Machine-learning estimates, not calculations

[ML-estimated HSE06] 4H-SiC, substitutional Ti on the Si site directly beside one As atom in place of a host C atom (remark: shallow levels aren't counted): +1/0 level relative to the VBM = 2.34 eV
[ML-estimated HSE06] alpha-Al2O3, C_i interstitial paired with a Mn interstitial (remark: shallow levels aren't counted): +3/+2 thermodynamic level (from VBM) = 2.47 eV
[ML-predicted HSE06] baddeleyite (ZrO2), Sn in place of one Zr atom paired with interstitial H (remark: shallow levels aren't counted): -1/-3 ionization level above the VBM = 4.51 eV
[ML-estimated HSE06] baddeleyite-type HfO2, first-neighbour pair formed by one Ca atom in place of a host Hf atom and Ca occupying one Hf site (remark: shallow levels aren't counted): location of ε(0/-1) above the valence band edge = 1.07 eV
[ML-HSE06] α-quartz SiO2, nearest-neighbor pair of an O atom at an interstitial site and interstitial F (remark: shallow levels aren't counted): transition level above valence band (+1/0) = 0.61 eV
[ML-HSE06] hexagonal GaN, H atom at an interstitial site paired with an O_i interstitial (remark: shallow levels aren't counted): +1/-1 level, VBM-referenced = 2.03 eV
[ML-HSE06] HfZrO4 (Pc), 1NN complex of interstitial Na with a single B atom replacing Hf, an ordered alloy (remark: shallow levels aren't counted): +2/+1 level, VBM-referenced = 0.62 eV